These calculated values have been blurred a little, so none is exact

bixbyite Sc2O3, +1 state of Au in interstitial configuration; approximate HSE06; migration enthalpy (in all three dimensions): 1.92 eV
WS2, interstitial As atoms [+1], bulk 2H, unpaired electrons: 2; approximate HSE06 (remark: r2SCAN's barrier changed by -0.22 eV from the smaller supercell to the larger, so it may not be converged in the cell's size); energy barrier for diffusion (excluding formation) (within the (0 0 1) plane): 0.02 eV
ZrSiO4, interstitial Co, q = +1, zircon-type, unpaired electrons: 2; approximate r2SCAN (remark: By the program's test, r2SCAN's top is a crossing of two electronic states, and not a smooth saddle); migration barrier (along [0 0 1]): 0.52 eV
β-Si3N4, vanadium diffusing interstitially, charge state +2, unpaired electrons: 3; approximate DFT (r2SCAN); energy barrier for migration along [0 0 1]: 1.04 eV
AlAs (F-43m), As-site Se with an adjacent As vacancy with charge -2, zinc-blende; approximate r2SCAN; hopping barrier for long-range diffusion (in all three dimensions): 2.95 eV
GaAs (F-43m), Ti migration by the interstitial mechanism, zinc-blende, charge +2, unpaired electrons: 2; approximate r2SCAN; migration energy (in all three dimensions): 1.09 eV
anatase TiO2, interstitially diffusing N in charge state +3; approximate r2SCAN; migration barrier (in all three dimensions): 1.76 eV
SrTiO3, +2 state of mobile interstitial S, tetragonal; approximate r2SCAN; migration barrier (in all three dimensions): 1.22 eV
GeO2 (P3121), Si_i(0), α-quartz; approximate HSE06 (remark: r2SCAN's barrier changed by +0.45 eV from the smaller supercell to the larger, so it may not be converged in the cell's size; In r2SCAN a form with the displaced host atom further from the guest, or the host further rearranged, lies up to 0.1 eV below the lowest compact form; At the highest saddle the closed shell isn't the lowest electronic state); long-range migration barrier (in all three dimensions): 3.69 eV
Si, Cr(i) [+1], diamond-cubic, unpaired electrons: 5; approximate r2SCAN; kinetic barrier to long-range diffusion (in all three dimensions): 0.42 eV
BN, Be on interstitial sites with charge +2, zinc-blende; approximate r2SCAN; activation energy for migration (in all three dimensions): 1.94 eV
diamond, Au in interstitial configuration in the -1 charge state; approximate HSE06; hopping barrier for long-range diffusion (in all three dimensions): 7.49 eV